Learned estimates of DFT results for possibly hypothetical materials:

Bi2MnSe4 [C2/m] by ML-DFT-HSE06 → predicted band gap 1.4 eV
NaMg4P3 [R-3m] by ML-r2SCAN+rVV10 → mean lattice thermal conductivity with one isotope of each element at 300 K by the Boltzmann equation in r2SCAN 2.8 W/(m K)
β-W, dilute limit of Nb doping by ML-DFT-r2SCAN → heat of solution from its element 0.1 eV
Si–Y–Al–O glass (24.3 at.% Si, 7.4 at.% Y, 3.5 at.% Al and 64.9 at.% O) by ML-DFT-r2SCAN (remark: a learned potential made the glass) → predicted gap with tail states 4.8 eV
K5SnAs3(101) surface [P2_1/c] by ML-r2SCAN+rVV10 → surface energy 0.3 J/m²
La–Si–Y–O–N glass (23.6 at.% La, 12.4 at.% Si, 4 at.% Y, 47.4 at.% O and 12.6 at.% N) by ML-DFT-r2SCAN (remark: a learned potential made the glass) → formation energy -3.0 eV/atom
IrNb [Pm-3m] by ML-PBEsol+SOC → resistivity at 300 K 27 μΩ cm
Zr [P6_3/mmc], dilute limit of Ti doping by ML-DFT-r2SCAN → heat of solution from its element 0.3 eV
Cs2AgTaS4(100) surface [Fddd], from the bulk band edges by ML-DFT-HSE06 → ionization potential 5.4 eV
RbSrCdAlS4 [Pc] by ML-DFT-r2SCAN → electronic permittivity 4.2
ZrB12/CdSe(10-10) interface by ML-DFT-r2SCAN → interface energy 1.6 J/m²
Tl2BaBe2F8 [R-3m] by ML-r2SCAN+rVV10 → hole mass 3 m_e
tetragonal CuInSe2 [#122], Pr at the Cu position by ML-DFT-HSE06 (remark: further charges may be stable; 4f levels left out) → transition level above valence band (+1/0) 0.8 eV
ReAu5Ge3Sb3As6(151) surface [Cmmm] by ML-DFT-r2SCAN → surface energy 0.5 J/m²
Bi7Ru16TaO48 [Cm] by ML-DFT-r2SCAN → predicted band gap 0.0 eV
Mg7UPa7NiO28 [Fmm2] by ML-r2SCAN+rVV10 → shear modulus 70 GPa
LiPrMg2Zr2 [Cmmm] by ML-DFT-r2SCAN → resistivity at 300 K 73 μΩ cm
K in Pt at 450 K by ML-DFT-r2SCAN → free energy of segregation to grain boundaries -1.3 eV
Gd2Mg2O5(111) surface [Pnnm] by ML-DFT-r2SCAN → ionization potential 5.2 eV
CaSnxTi1−xO3 (x = 0.25)/KNbO3, strained to Ca0.5Pb0.5SnO3 (001) by an ML model of a dielectric-dependent hybrid+SOC (remark: this method failed a lab check) → hole barrier from the first layer into the second -0.3 eV
P63/mmc MoSe2(0001) on P4bm Ba2TiSi2O8(110), fit 2 by ML-r2SCAN+rVV10 (remark: this method failed a lab check) → work of separation 0.3 J/m²
amorphous SiO2/HfO2 with an oxide layer of 75% Sm and 25% Y by ML-DFT-r2SCAN (remark: a learned potential made the glass; this method failed a lab check; the HfO2 is largely crystalline) → threshold shift -0.48 V
Li5Ca4(AsO4)4F [I-4] by ML-r2SCAN, quasi-harmonic to first order → mean linear thermal expansion at 300 K by r2SCAN 15 10⁻⁶/K
Ca2PtZn2 [C2/m] by ML-DFT-r2SCAN → plasma frequency 3.8 eV